All values below are estimates from a machine-learned model of what the named method would give, not calculations or measurements. Some random noise has been added.

For the film-substrate work of separation (including relaxation, with the impurity remaining on the surface where it is more stable) for Pt(111) bonded to CuAl2-structured Ni2B(101) with 8.4 B atoms per square nanometre in between (remark: not checked against measurements), the surrogate r²SCAN value is about 3.5 J/m².
For a system consisting of the K/SiGe(110) heterointerface hosting Sb occupying one Si site (remark: an idealized interface), the surrogate r²SCAN segregation energy (best interface site versus semiconductor bulk, negative values favour pile-up) is -1.7 eV.
For the Pd(111)-on-rock salt-structured CaO(110) interface carrying Ti at a dose of 7.7e14 cm^-2 (remark: this method failed a lab check: a work of adhesion's change between two substrates), we find the surrogate r2SCAN+rVV10 impurity-modified work of separation to be 2.52 J/m².
The table lists the surrogate r²SCAN bulk-to-interface segregation energy for the C interstitial located at the Si(111)/Pd5In3 (relaxed from COD 1539292) boundary (remark: an idealized interface) as -1.98 eV.
Checked the surrogate HSE binding energy of the complex (energy released on pairing) for neutral pair from neutral constituents for a vanadium interstitial defect complexed with a W interstitial defect in monoclinic HfO<sub>2</sub> (P2<sub>1</sub>/c, no. 14) and got 0.58 eV.
The predicted complex binding energy (neutral defects, positive if bound) for a Zn-for-Zr substitution neighboring a Pd-for-Zr substitution (Zn(Zr)–Pd(Zr)) in zircon-type O4SiZr, using surrogate HSE, is 1.01 eV.
Result for W_Sr-Mo_i in tetragonal SrTiO3, surrogate HSE level, E_bind (positive means attraction) for neutral defects: about 4.4 eV.
If surrogate HSE is used for a pair made of substitutional sulfur on the oxygen site and substitutional vanadium on the lanthanum site in rhombohedral LaAlO₃, the resulting binding energy (positive if they attract) (between neutral defects) is about 1.09 eV.
If surrogate r²SCAN is used for interstitial Fe at the plane of contact between Mo (bcc) and Si(111) (remark: an idealized interface), the resulting bulk-to-interface transfer energy (dopant energy at the best interface site minus that in the semiconductor) is -2.14 eV.
